ML estimates for known or invented materials

When CuFe$_2$ [I4/mmm] is calculated with ML-DFT-r2SCAN, the Fermi-level density of states g(E$_F$) in the presence of SOC is 0.557 per eV per atom.
We ran ML-DFT-r2SCAN on CaZrAl$_7$Pt [I4mm] and found that its elastic stiffness constant C$_{66}$ is 70.6 GPa.
When KBCF$_6$ [P2$_1$/c] is calculated with ML-r2SCAN shifted to the HSE06 gap, the ideal solar conversion efficiency of a 0.5 micron thick PV cell without phonon-assisted absorption is 0.1 %.
When the (20$\bar{1}$) Al$_3$In$_3$As$_4$P$_2$ surface [C2/m] (from the bulk band edges) is calculated with ML-r2SCAN+rVV10, the electron affinity χ is 3.81 eV.